Ca2ZrSc6Al7Rh3 (P3) by ML-DFT-r2SCAN => formation energy -0.63 eV/atom
Ga2AsP (P-4m2), Si_Ga defect by ML-DFT-HSE06 (remark: further charges may be stable) => transition level above valence band (+1/0) 1.85 eV
Bi3Ga5O12 (Ia-3d), N_O defect by ML-DFT-HSE06 (remark: further charges may be stable) => transition level above valence band (0/-1) 0.90 eV
Nd10Bi8O27 (P1) by ML-DFT-r2SCAN => shear modulus 32.1 GPa